Rough figures, taken from calculations and perturbed at random.

If you need the migration barrier (within the (0 0 1) plane) for Si-vacancy-assisted migration of Si-site B in 4H-silicon carbide (neutral, unpaired electrons: 1), approximate r2SCAN gives 6.25 eV.
Approximate r2SCAN predicts the activation energy of diffusion for Au-vacancy-assisted migration of Au-site Mo in gold to be 1.30 eV.
Next is substitutional B on the Al or Ga site at the AlN/GaN(0001) heterointerface (areal density 2.85 × 10¹⁴ cm⁻²), where approximate HSE06 puts the energy relative to the main interface site (in place of Ga, in the third atomic layer of GaN) at about 0.05 eV.
Here the conduction offset (film less substrate) for the GaN(110) [F-43m]/AlInP2(112) [P-4m2] [zincblende (110)] heterointerface is given by approximate r2SCAN+rVV10 with HSE06 band edges as about -0.41 eV.
The approximate r2SCAN+rVV10 with HSE06 band edges number for the hole barrier from the lower sheet into the upper of a SnSb2Te4/PtTe2 van der Waals heterostructure (remark: this method failed a lab check: barrier for holes) is -0.14 eV.
Note on the Ir Σ11(113) grain boundary with Cl at interstitial site 1: segregation energy per defect with approximate LDA (Quantum ESPRESSO, on a learned potential's structure) is about -2.00 eV.
For the GaSb0.6875As0.3125/GaSb interface, pseudomorphic on GaP0.125Sb0.875(001), the electron barrier from the first layer into the second at the approximate HSE06 + SOC level of theory is about 0.12 eV.
Applied to a defect pair of a S dopant on an O site and a Mg dopant on a Ga site in monoclinic gallium(III) oxide, approximate r2SCAN gives the lowest energy found relative to the nearest pair (charge -1, 3.53 Å apart) as 0.2 eV.
According to approximate r2SCAN, the binding energy (positive if they attract) (N_P(0) + v_P(-1) → N_P–v_P(-1)) for a defect pair of a vacancy on the P sublattice and a N dopant on a P site in indium(III) phosphide equals about 0.4 eV.
When a defect pair of H in an interstitial position and a N dopant on an O site in alpha-quartz silicon dioxide (P3_221, No. 154) is treated with approximate HSE06, the binding energy (positive if they attract) (between neutral defects) is 5.31 eV.
For reference, the approximate r2SCAN segregation energy (from the interior of GaAs) for the S-on-As substitutional defect at the interface of In0.25Ga0.75As on (001)-oriented GaAs (areal density 1.56 × 10¹⁴ cm⁻²) is -0.1 eV.
Applied to Ni-vacancy-assisted migration of Ni-site W in nickel, approximate r2SCAN gives the migration barrier (in all three dimensions) as about 1.54 eV.
We consider a film of HfTe5(010) [Cmcm] on Sr2PdO3(001) [Immm] (remark: this method failed a lab check: a barrier's change between two metals on one substrate), for which the approximate r2SCAN+rVV10 with HSE06 band edges electron barrier is about 0.96 eV.
Approximate HSE06 binding energy (positive if they attract) (between neutral defects) for a defect pair of a Mn dopant on a Ga site and a Be dopant on a Ga site in gallium(III) nitride: about 1.01 eV.
For Mg in place of Al or Ga at the interface of AlAs on GaAs(001) (1.56×10¹⁴ per cm²), approximate r2SCAN gives the segregation energy (from the interior of GaAs) as 0.08 eV.
Checked the approximate HSE06 binding energy (positive if they attract) (As_Si(+1) + F_i(+1) → As_Si–F_i(+2)) for a defect pair of F in an interstitial position and As at a substitutional site in silicon and got -0.31 eV.
With approximate r2SCAN, the segregation energy (from the interior of In0.5Ga0.5P) for S in place of P at the interface of In0.5Al0.5P on In0.5Ga0.5P(001) (1.55×10¹⁴ per cm²) is 0.0 eV.
Note that the approximate r2SCAN+rVV10 with HSE06 band edges electron barrier from the lower sheet into the upper for a PtTeS/TiNBr van der Waals heterostructure is about 0.27 eV.
